Estimates, from a fitted model

Columns: ML-estimated bandgap [eV]; ML-estimated fusion temperature [K]
Ho2Ir4SO14: 1.08, 1539
Pb<sub>0.9</sub>Ag<sub>0.1</sub>Se (lead silver selenide): 0.39, 1127
Ca<sub>3</sub>TiNbAsO<sub>9</sub>: 3.22, 1647
YCr<sub>0.2</sub>H<sub>0.8</sub>O<sub>4</sub>: 2.60, 1113
Ho0.4Dy0.6In3Te6: 0.74, 1089
samarium silicide SmSi66: 0.87, 1434
AsCe3I2S5: 2.14, 1418
Fm-3m Ba2NiTeS0.15O5.85: 3.29, 1791
Li<sub>0.99</sub>Mg<sub>0.01</sub>FeP (lithium magnesium iron phosphide): 0.29, 1365
Ge<sub>2</sub>Sb<sub>1.2</sub>Ga<sub>0.8</sub>Te<sub>4</sub>Se: 0.69, 796
CsTaSe<sub>2</sub>O<sub>7</sub>: 4.50, 1171
In<sub>0.84</sub>Ga<sub>0.16</sub>Sb<sub>0.24</sub>As<sub>0.76</sub>: 0.34, 1036
Zr<sub>0.49</sub>Sc<sub>2</sub>Sn<sub>1.51</sub>O<sub>7</sub> (zirconium scandium tin oxide) (Fd-3m): 4.81, 2144
EuZn<sub>4</sub>Ge<sub>2</sub>As<sub>2</sub>P<sub>4</sub>: 1.02, 1279
CaIn0.5Sc1.5O4: 4.99, 2179
CsHf<sub>0.7</sub>W<sub>1.3</sub>O<sub>6</sub> (cesium hafnium tungsten oxide): 3.57, 1608
ordered LiSc<sub>6</sub>I<sub>5.5</sub>Cl<sub>1.5</sub>O<sub>9</sub>: 3.10, 1403
ZrNa2DyPSe7: 1.64, 1101
K<sub>3</sub>BAs<sub>1.8</sub>Bi<sub>0.2</sub>: 1.68, 884
NaYb7Se11: 1.40, 1641
NiSe<sub>4</sub>Mo: 0.45, 1103
Ba0.96Cr0.04S: 2.92, 2137
R-3m TlBi<sub>0.27</sub>Sb<sub>0.73</sub>Te<sub>2</sub>: 0.18, 849
Na<sub>3</sub>Se<sub>0.75</sub>O<sub>0.25</sub>H: 3.28, 956